To the reader: each result here is what a machine-learned model estimates the named functional would give, not a calculation or measurement. Some random noise has been added.

As for a complex of Ni at a site normally held by Zr and an extra Cr atom between lattice sites at nearest-neighbour separation in monoclinic ZrO2, the neutral complex binding energy with surrogate HSE06 comes out at 6.27 eV.
If you need the complex binding energy (sum of the two neutral formation energies minus that of the neutral pair) for the nearest-neighbour configuration of substitutional Te on the O site and a vacant O site in hexagonal La2O3, surrogate HSE06 gives 0.26 eV.
Note on the first-neighbour pair formed by a vacant Si site and substitutional Sb on the C site in 3C-SiC: binding energy (cost of moving the two defects far apart, all species neutral) with surrogate HSE06 is 7.52 eV.
The surrogate HSE06 functional places the association energy (energy released on pairing, with all species neutral) for Y2O3 with substitutional Ga on the Y site sitting right next to Sb occupying one O site at 2.2 eV.
Using surrogate HSE06, we find that the defect-pair binding energy for CeO2 containing interstitial O and the W_i defect as nearest neighbours (remark: all defects neutral) is 2.68 eV.
Method: surrogate HSE06; property: binding energy (neutral pair relative to its separate neutral parts, positive if bound); structure: the Na_Ga substitutional defect next to Mo substituting for Ga in GaAs (F-43m); value: 0.80 eV.
Surrogate HSE06 | InGaAs2 containing the N interstitial and one C atom in place of a host As atom as nearest neighbours | neutral-pair binding energy | 2.5 eV
The neutral binding energy (referenced to the two isolated neutral defects, positive if pairing is favoured) obtained with surrogate HSE06 for Ni at a site normally held by Zr paired with Ti occupying one Zr site at nearest-neighbour distance in zircon, ZrSiO4 is 0.7 eV.
With the surrogate HSE06 functional, the binding energy (drop in energy from two distant neutral defects to one neutral pair) for a vacancy on the As sublattice next to one Au atom in place of a host Al atom in AlAs (F-43m) works out to 3.5 eV.
The value we adopt for the surrogate HSE06 pair stabilization energy (energy saved by combining two neutral defects into a neutral complex) of a defect pair in ZnS with the F-on-S substitution next to N on the S sublattice is about 3.4 eV.
The neutral-state binding energy for Al at a site normally held by Sn as a nearest neighbour of interstitial Au in litharge-type SnO, according to surrogate HSE06, is about 0.8 eV.
Result for Re occupying one Ga site and Cd occupying one Ga site side by side in wurtzite GaN (remark: all defects neutral), surrogate HSE06 level, pairwise binding energy: 1.16 eV.
Checked the surrogate HSE06 pair binding energy (energy of the isolated neutral defects minus that of the neutral pair) for GaN containing substitutional Ca on the Ga site and a single P atom replacing Ga as nearest neighbours and got 3.71 eV.
With the surrogate HSE06 functional, the binding energy for N at a site normally held by O and Sc substituting for Cu side by side in Cu2O (remark: all defects neutral) works out to 1.78 eV.
According to surrogate HSE06, the neutral binding energy (referenced to the two isolated neutral defects, positive if pairing is favoured) for interstitial Fe and Sb occupying one Al site side by side in α-Al2O3 equals 1.19 eV.
Q: What is the surrogate HSE06 defect-defect binding energy for Te substituting for O paired with one Ag atom in an interstitial position at nearest-neighbour distance in monoclinic HfO2 (remark: all defects neutral)? A: 1.1 eV.
The value we adopt for the surrogate HSE06 pairwise binding energy of interstitial Pd directly beside the Sb_O substitutional defect in θ-Al2O3 (remark: all defects neutral) is 4.01 eV.
